Machine-learning estimates, not calculations

Crystal  Functional  Remark  Result
Fm-3m Al(100) deposited on R-3m RbErO2(0001)  surrogate r2SCAN+rVV10  this method failed a lab check: work of separation  work of interfacial separation 0.29 J m-2
Pm-3m MgAu(100) on C2/m Ta2Te3(20-1)  surrogate r2SCAN+rVV10  -  work of interfacial separation 1.13 J m-2
P42/mnm MoO2(001) on Pnma Ni3B(001)  surrogate r2SCAN+rVV10  -  work of interfacial separation 2.47 J m-2
P6_3mc CdBr2(0001) [4H polytype] deposited on P-3m1 Nd2O2S(0001)  surrogate r2SCAN+rVV10  -  work of interfacial separation 0.42 J m-2
Im-3m Ta(100) deposited on Cmcm ScGe2(010)  surrogate r2SCAN+rVV10  -  work of interfacial separation 4.11 J m-2
P4_2/mnm MoO2(100) deposited on P4/mmm CoPt(100)  surrogate r2SCAN+rVV10  -  work of interfacial separation 1.99 J m-2
Fm-3m Cu(100) on Fm-3m KCl(110)  surrogate r2SCAN+rVV10  this method failed a lab check: work of separation  work of interfacial separation 0.46 J m-2
Pm-3m SrMg(110) deposited on Im-3m Ir3Ge7(100)  surrogate r2SCAN+rVV10  -  work of interfacial separation 2.23 J m-2
R-3c TeO3(01-12) deposited on P2/c InNbO4(010)  surrogate r2SCAN+rVV10  -  work of interfacial separation 1.83 J m-2
C2/m Pt3Si(11-1) deposited on Fd-3m SrPd2(111)  surrogate r2SCAN+rVV10  -  work of interfacial separation 2.83 J m-2
Pnma HfSi(001) deposited on P4/nmm BiOI(001)  surrogate r2SCAN+rVV10  this method failed a lab check: work of separation  work of interfacial separation 0.58 J m-2
P-6m2 WN(10-10) deposited on R-3m KSmS2(10-14)  surrogate r2SCAN+rVV10  this method failed a lab check: work of separation  work of interfacial separation 0.59 J m-2
Im-3m Nb(100) deposited on P6_422 TaSi2(10-10)  surrogate r2SCAN+rVV10  -  work of interfacial separation 4.83 J m-2
Pm-3n Nb3Te(100) deposited on P2_1/c La2Si2O7(011)  surrogate r2SCAN+rVV10  this method failed a lab check: work of separation  work of interfacial separation 1.45 J m-2
Fm-3m YP(100) deposited on Pm-3m BaSnO3(100)  surrogate r2SCAN+rVV10  this method failed a lab check: work of separation  work of interfacial separation 2.1 J m-2
I4/mmm Ba2SnO4(001) deposited on R-3m GaGeTe(0001)  surrogate r2SCAN+rVV10  -  work of interfacial separation 0.31 J m-2
I4/mcm TiSb2(101) on P6/mmm ThNi2(10-10)  surrogate r2SCAN+rVV10  -  work of interfacial separation 3.17 J m-2
Fm-3m InTe(110) on Imma Zn2SnO4(010) [spinel (110)]  surrogate r2SCAN+rVV10  this method failed a lab check: work of separation  work of interfacial separation 1.28 J m-2
P-62m Pd2Si(11-21) deposited on P6/mmm LaCu2(0001)  surrogate r2SCAN+rVV10  -  work of interfacial separation 2.67 J m-2
Pnma SrCaGe(001) deposited on P4_2/mnm SnO2(100)  surrogate r2SCAN+rVV10  -  work of interfacial separation 1.91 J m-2
Pm-3m BaMoO3(110) deposited on Fm-3m Pt(100)  surrogate r2SCAN+rVV10  -  work of interfacial separation 2.02 J m-2
Fm-3m DyH2(111) deposited on Fm-3m Yb(100)  surrogate r2SCAN+rVV10  -  work of interfacial separation 1.34 J m-2
P-3m1 PtTe2(0001) deposited on Pnma YCuS2(001)  surrogate r2SCAN+rVV10  this method failed a lab check: work of separation  work of interfacial separation 0.43 J m-2
P63/mmc Be(0001) on I-42m V3S(101)  surrogate r2SCAN+rVV10  -  work of interfacial separation 3.17 J m-2
R-3m KYS2(10-14) deposited on R-3 ZnPdF6(01-12)  surrogate r2SCAN+rVV10  -  work of interfacial separation 0.92 J m-2
P63/mmc Ru(10-10) on P-4m2 CdZnTe2(100) [zincblende (110)]  surrogate r2SCAN+rVV10  this method failed a lab check: work of separation  work of interfacial separation 2.11 J m-2
Fm-3m Co(110) deposited on F-43m ScNiBi(110)  surrogate r2SCAN+rVV10  this method failed a lab check: work of separation  work of interfacial separation 2.86 J m-2
P-3m1 PtSe2(0001) deposited on P6_3/mmc Hf(10-10)  surrogate r2SCAN+rVV10  -  work of interfacial separation 2.39 J m-2
I-42d CdSnAs2(110) deposited on Pnnm CaCl2(110)  surrogate r2SCAN+rVV10  -  work of interfacial separation 0.32 J m-2
P6/mmm YB2(11-20) deposited on I4/mmm Y2BiO2(103)  surrogate r2SCAN+rVV10  -  work of interfacial separation 1.69 J m-2
Pm-3m BaMoO3(110) on Fm-3m Al(100)  surrogate r2SCAN+rVV10  -  work of interfacial separation 1.69 J m-2
Sr-terminated SrZrO3(101) (orthorhombic perovskite structure) covered by Ga(010)  surrogate r2SCAN+rVV10  this method failed a lab check: a work of adhesion's change between two substrates  work of separation (WoS) 0.86 J m-2